Machine-learning estimates, not calculations

With ML-r2SCAN, we obtain for Br_i diffusion in zinc telluride (-1 charge state) a migration barrier of 0.94 eV.